# Surrogate-model predictions for materials that may not exist (not calculations)

ML-r2SCAN+rVV10 predicts that a-Zn17Ga12.9Zr9.5In2.1O58.5 (remark: a learned potential made the glass) has a formation energy of -2.29 eV/atom. ML-r²SCAN predicts that a (0 1 2)-oriented surface of Fe3CoSi4 (P21/m) has a work function of 4.65 eV. ML-r2SCAN+rVV10 with HSE06 band edges predicts that indium incorporated on the cadmium sublattice in BeCd2Se2S (Cmc21) (in the growth that favours it most) (remark: further charges may be stable) has a formation energy with Fermi level in mid gap of -0.10 eV. ML-r2SCAN+rVV10 gives C2H2K2N8O5 (Pnna) an electron effective mass of 10.9 m_e. ML-r2SCAN+rVV10 with HSE06 band edges predicts that Cd on Ag's site in Ag2In2TeSe3 (C2) (remark: further charges may be stable) has a transition level above valence band (+1/0) of 0.92 eV. ML-r2SCAN with HSE06 band edges predicts that germanium (111) contacted by LaZn4 (remark: this method failed a lab check) has an electron barrier of 0.47 eV. ML-r²SCAN predicts that NbLuO3 (P63/mcm) has a shear modulus of 101 GPa. ML-r2SCAN, quasi-harmonic to first order gives ZnCa5Ba2O8 (P-1) a mean linear thermal expansion at 300 K by r2SCAN of 14.0 10⁻⁶/K. ML-r²SCAN gives RuHf on amorphous ZrO2 (remark: a learned potential made the glass) a unrelaxed work of separation of 3.73 J/m². ML-r2SCAN+rVV10 gives a (1 0 0)-oriented surface of Ga2SrSe4 (Pnma) an ionization potential of 5.05 eV. ML-r²SCAN gives ZnCu2Ba (Pmmn) a formation energy of -0.12 eV/atom. ML-r²SCAN gives Ni4Ca3P4 (Immm) a formation energy of -0.95 eV/atom. ML-r²SCAN gives IrCoNb2Si2 (Pm) an electron effective mass of 0.42 m_e. ML-r2SCAN+rVV10, quasi-harmonic to first order predicts that HgNb2SbO7 (I212121) has a mean linear thermal expansion at 300 K by r2SCAN of 7.5 10⁻⁶/K. ML-r2SCAN+rVV10 with HSE06 band edges predicts that calcium orthostannate (010) [Pbam] on copper antimony disulfide (001) [Pnma] has a valence offset (film less substrate) of -2.31 eV. ML-r²SCAN predicts that InSc4C2P (P-6m2) has a shear modulus of 59 GPa.